Estimates, from a fitted model

For each compound: ML-estimated formation enthalpy [eV/atom]; ML-estimated melting point [kelvin]; ML-estimated room-temperature thermal conductivity [W/(m K)]; ML-estimated Debye temperature θ_D [K]; ML-estimated linear thermal expansivity [10⁻⁶/K]
NiW6O13 (R-3) | -1.9 1860 6.8 430 6.2
SmFe0.03Co0.97O2.982 | -2.6 2018 4.15 460 9.8
Ca1 Sn2 | -0.51 1069 11.4 230 18.0
Co1 Cr2 Dy2 O7 | -2.9 2181 2.60 490 8.7
yttrium(III) telluride (Y2Te3) | -1.6 1798 1.69 210 12.0
Ir3 Yb5 (P4/ncc) | -0.64 1488 5.1 160 13.1
TiVGe | -0.58 2029 14.6 450 9.7
FeI3 (P21/c) | -0.30 597 1.11 120 28.4